| Compound | Theory | Remark | Work of separation [J/m^2] |
|---|---|---|---|
| Ni(001) on HfC(001) (rock salt structure) | ML-r2SCAN+rVV10 | this method failed a lab check | 3.4 |
| interface between Cu(111) and Re-terminated ReB2(0001) (rhenium diboride structure) | ML-r2SCAN+rVV10 | this method failed a lab check | 4.1 |
| RuAl(110) on MgTiO3(10−14) (ilmenite structure) | ML-r2SCAN+rVV10 | this method failed a lab check | 1.3 |
| interface between Pb(111) and Mo-terminated MoB2(0001) (rhombohedral MoB2 structure) | ML-r2SCAN+rVV10 | this method failed a lab check | 2.7 |
| interface between Bi(0001) and ZrO2(001) (tetragonal zirconia structure) | ML-r2SCAN+rVV10 | this method failed a lab check | 0.4 |
| Mo(110) on OsB2(110) (ruthenium diboride structure) | ML-r2SCAN+rVV10 | this method failed a lab check | 5.0 |
| interface between Al(001) and PtSi(111) (MnP structure) | ML-r2SCAN+rVV10 | this method failed a lab check | 2.4 |
| interface between Sn(100) and LiNbO3(11−20) (lithium niobate structure) | ML-r2SCAN+rVV10 | this method failed a lab check | 0.4 |
| interface between Ag(111) and ZnAl2O4(001) (spinel structure) | ML-r2SCAN+rVV10 | this method failed a lab check | 0.7 |
| interface between Pt(001) and PtSi(111) (MnP structure) | ML-r2SCAN+rVV10 | this method failed a lab check | 4.0 |
| interface between Ta(110) and YOF(0001) (rhombohedral oxyfluoride structure) | ML-r2SCAN+rVV10 | this method failed a lab check | 0.6 |
| interface between In(101) and IrSi(011) (MnP structure) | ML-r2SCAN+rVV10 | this method failed a lab check | 1.9 |
| interface between Ni(111) and Re-terminated ReB2(0001) (rhenium diboride structure) | ML-r2SCAN+rVV10 | this method failed a lab check | 5.1 |
| interface between Pt(001) and ScB2(10−11) (aluminium diboride structure) | ML-r2SCAN+rVV10 | this method failed a lab check | 4.8 |
| interface between Fe(110) and Sr-terminated SrHfO3(101) (orthorhombic perovskite structure) | ML-r2SCAN+rVV10 | this method failed a lab check | 1.3 |
| Ir(111) on PdSi(111) (MnP structure) | ML-r2SCAN+rVV10 | this method failed a lab check | 3.8 |
| interface between Ga(010) and Al2O3(0001) (corundum structure) | ML-r2SCAN+rVV10 | this method failed a lab check | 1.0 |
| interface between Pb(111) and WB(110) (α-MoB structure) | ML-r2SCAN+rVV10 | this method failed a lab check | 1.5 |
| interface between Ag(001) and CaMoO4(001) (scheelite structure) | ML-r2SCAN+rVV10 | this method failed a lab check | 0.5 |
| interface between CuZn(110) and B-terminated Mo2B(001) (CuAl2 structure) | ML-r2SCAN+rVV10 | this method failed a lab check | 3.2 |
| interface between Os(0001) and Si-terminated V3Si(111) (A15 structure) | ML-r2SCAN+rVV10 | this method failed a lab check | 4.8 |
| Cu(111) on BaO(001) (rock salt structure) | ML-r2SCAN+rVV10 | this method failed a lab check | 0.8 |
| interface between Cu(111) and TiSi2(111) (C49 structure) | ML-r2SCAN+rVV10 | this method failed a lab check | 2.8 |
| interface between Pb(111) and Al-terminated AlB2(0001) (aluminium diboride structure) | ML-r2SCAN+rVV10 | this method failed a lab check | 1.1 |
| interface between Cu(001) and NaTaO3(120) (orthorhombic perovskite structure) | ML-r2SCAN+rVV10 | this method failed a lab check | 0.8 |
| interface between W(110) and B-terminated AlB2(0001) (aluminium diboride structure) | ML-r2SCAN+rVV10 | this method failed a lab check | 5.3 |
| interface between TiAl(101) and WSi2(001) (molybdenum disilicide structure) | ML-r2SCAN+rVV10 | this method failed a lab check | 3.7 |
| Pt(111) on Ti-ended Ti2SnC(0001) (211 MAX structure) | ML-r2SCAN+rVV10 | this method failed a lab check | 6.1 |
| interface between Ni(111) and WSi-terminated W5Si3(110) (W5Si3 structure) | ML-r2SCAN+rVV10 | this method failed a lab check | 4.8 |
| Rh(001) on Ta3N5(110) (pseudobrookite structure) | ML-r2SCAN+rVV10 | this method failed a lab check | 2.6 |
| Os(0001) on VN(110) (rock salt structure) | ML-r2SCAN+rVV10 | this method failed a lab check | 4.3 |
| interface between RuAl(110) and RuO2(110) (rutile structure) | ML-r2SCAN+rVV10 | this method failed a lab check | 2.8 |